Surrogate-model predictions for real and hypothetical materials

crystal & space group & method & C12 [GPa] \\
\hline
La4Pd3Pt & Pmm2 & ML-r2SCAN & 63 \\
Rb6In2NHS5 & P1 & ML-r2SCAN+rVV10 & 14 \\
Y5Sc10Al9C12 & P4/mbm & ML-r2SCAN & 61 \\
SrPdGa & P-6m2 & ML-r2SCAN+rVV10 & 66 \\
Y6C2O2N & C2/m & ML-r2SCAN & 63 \\
Zr3Ir2CuIn2Al & Amm2 & ML-r2SCAN & 116 \\
Li3Mn6Al3Cu3Rh26 & R-3m & ML-r2SCAN & 137 \\
Sc6Zr3In & I-4 & ML-r2SCAN & 44 \\
CsK2Li4B7O14 & P-1 & ML-r2SCAN & 27 \\
Rh2SIn3 & Pbam & ML-r2SCAN & 77 \\
Hf2WPt & P4/mmm & ML-r2SCAN & 161 \\
Ti2ZnAu & P4/mmm & ML-r2SCAN & 112 \\
Ag2PdBr6 & P21/c & ML-r2SCAN+rVV10 & 19 \\
ZnSb3O5F & Cc & ML-r2SCAN+U & 24 \\
Bi6TiO8(PO4)2 & C2 & ML-r2SCAN & 34 \\
TaIn3Sb2Au2 & P2_1/m & ML-r2SCAN & 53 \\
BaRh3P2 & C2/m & ML-r2SCAN & 86 \\
NaOH (sodium hydroxide) & P2_1/m & ML-r2SCAN & 21 \\
LaMg3Al & P2_1/m & ML-r2SCAN & 28 \\
BaPbO2 & Pnma & ML-r2SCAN & 26 \\
Sr2AgGa3Rh4 & P-4m2 & ML-r2SCAN & 69 \\
Sc2Pd3Au4 & C2/m & ML-r2SCAN & 131 \\
GeNbSc2 & P6_3/mmc & ML-r2SCAN & 81 \\
Ca3YAg2 & P4/mmm & ML-r2SCAN & 23 \\